| crystal | space group | case | functional | remark | result |
|---|---|---|---|---|---|
| rhombohedral BiScCl₆ | R3, No. 146 | - | ML-DFT (r2SCAN) | - | hole mass 4.3 m_0 |
| a-La₀.₆Al₀.₄O₁.₂₉N₀.₁₄ in contact with InGaAs₂ | - | - | ML-r²SCAN with hybrid band edges | a learned potential made the glass; this method failed a lab check | ΔEc (La₀.₆Al₀.₄O₁.₂₉N₀.₁₄ relative to InGaAs₂) 2.71 eV |
| tetragonal Al₃SnP (102) surface | I4̄, No. 82 | - | ML-DFT (r2SCAN) | - | work function φ 4.40 eV |
| monolayer GaTe/Y(101̄0) interface | - | - | ML-r²SCAN+rVV10 with HSE06 band edges | this method failed a lab check | ΦBn 1.23 eV |
| rhombohedral BaCrSnAs₂ | R3̄m, No. 166 | - | ML-DFT (r2SCAN) | - | E_f -0.63 eV per atom |
| cubic CdTe(110) on monoclinic Ga₂O₃(100) | - | - | ML-r²SCAN+rVV10 with HSE06 band edges | - | ΔEv (CdTe relative to Ga₂O₃) 2.54 eV |
| amorphous La65Si31Ti4 oxynitride with 29% N | - | - | an ML model of a learned potential | - | ρ_mass 5.34 g cm⁻³ |
| RbNaMgI3Cl | Pmc21 | - | ML-DFT (r2SCAN) | - | E_f -1.62 eV per atom |
| triclinic BaSiGe₃ | P1, No. 1 | - | ML-hybrid DFT (HSE06) | - | predicted band-gap energy 0.00 eV |
| Pm-3m CoAl(110) on I4/m Hf5Te4(110), fit 2 | - | - | ML-r²SCAN+rVV10 | this method failed a lab check | separation work 1.82 J m-2 |
| hexagonal indium monotelluride (InTe) | P6₃/mmc, No. 194 | In–Te antisite pair, charge: 0 | ML-r²SCAN+rVV10 | - | swap energy ΔE_swap for two nearby atoms 3.05 eV |
| monolayer ZrS₂/Ir(111) interface | - | - | ML-r²SCAN+rVV10 | - | energy per unit area to separate the interface into unrelaxed slabs 1.67 J m-2 |